Rough figures, taken from calculations and perturbed at random

zinc-blende SiGe [F-43m], B on Ge's site next to Sn on Ge's site, an ordered alloy
functional: approximate DFT-HSE06
remark: B_Ge–Sn_Ge(-1) can rearrange into a lower defect; Sn_Ge(0) can rearrange into a lower defect
binding energy of the complex (energy released on pairing) for neutral pair from neutral constituents: 0.03 eV

alpha-beryllium oxide, B–B complex (B_Be–B_Be)
functional: approximate DFT-HSE06
remark: the host may rearrange around B_Be–B_Be(-4); B_Be–B_Be(-4) may not be converged
charge-state transition level (-4/-2) referenced to the VBM: 7.77 eV

wurtzite AlN [P63mc], Zr on Al's site next to interstitial N
functional: approximate DFT-HSE06
charge-state transition level (-2/0) referenced to the VBM: 4.66 eV

rutile germanium dioxide [P4_2/mnm, tetragonal], Sb–Sb complex (Sb_Ge–Sb_Ge)
functional: approximate DFT-HSE06
binding energy of the complex (energy released on pairing) for Fermi energy at the valence band edge: -0.44 eV

diamond cubic silicon, N–S complex (N_Si–S_Si)
functional: approximate DFT-HSE06
binding energy of the complex (energy released on pairing) for neutral pair from neutral constituents: 2.74 eV

cubic Y2O3 [Ia-3], vacancy of O next to a vacancy of Y
functional: approximate DFT-HSE06
binding energy of the complex (energy released on pairing) for Vac_O^{•} + Vac_Y′′′ ⇌ (Vac_O-Vac_Y)′′: 2.15 eV

cubic indium oxide, Sn–Zr complex (Sn_In–Zr_In)
functional: approximate DFT-HSE06
binding energy of the complex (energy released on pairing) for Fermi level at the host's own trapped hole's level: -0.35 eV

monoclinic hafnium oxide, Mg–Sc complex (Mg_Hf–Sc_Hf)
functional: approximate DFT-HSE06
remark: the host may rearrange around Mg_Hf–Sc_Hf(+1)
charge-state transition level (0/+1) referenced to the VBM: 0.41 eV